Rough figures, taken from calculations and perturbed at random

Compound & Symmetry & System & Method & Remark & Result \\
\hline
HfZrO4 & Pc & Mg on Hf's site next to Mg on Hf's site, an ordered alloy & approximate hybrid DFT (HSE06) & the host may rearrange around Mg_Hf–Mg_Hf(0); the host may rearrange around Mg_Hf–Mg_Hf(-2) & trap depth Ec − Et (0/−2) 4.26 eV \\
θ-Al₂O₃ & - & N(O)–N(O) complex & approximate hybrid DFT (HSE06) & - & trap depth Ec − Et (+2/0) 4.25 eV \\
monoclinic HfO₂ & No. 14 & S(O)–Y(Hf) complex & approximate hybrid DFT (HSE06) & a level of S_O–Y_Hf may be missing & trap depth Ec − Et (+3/+1) 3.76 eV \\
4H-SiC & P63mc & P on Si's site next to a vacancy of Si & approximate hybrid DFT (HSE06) & P_Si–v_Si(+1) can rearrange into a lower defect; P_Si–v_Si can rearrange into a lower defect & trap depth Ec − Et (+1/0) 2.25 eV \\